# ML estimates for possibly hypothetical materials (not simulated directly)

Within ML-r²SCAN+rVV10, the yttrium disilicide (001) [I4$_1$/amd]/yttrium oxyfluoride (0001) [R$\bar{3}$m] interface is found to have a shortest interfacial contact distance of 2.29 Å.
tetragonal LiSiYO$_4$ (space group No. 82) was studied in ML-r2SCAN, where its frequency of the uppermost LO branch as q → 0 equals 1010 cm-1.
orthorhombic ZnSn$_3$ (space group No. 65) was studied in ML-r2SCAN, where its mean imaginary dielectric constant ε₂ due to interband transitions at wavelengths of 800 to 2500 nm equals 62.2.
cubic ScFe$_4$NiMoPt$_3$ (space group No. 216) was studied in ML-r2SCAN, where its spin polarization at E$_F$ equals -51 %.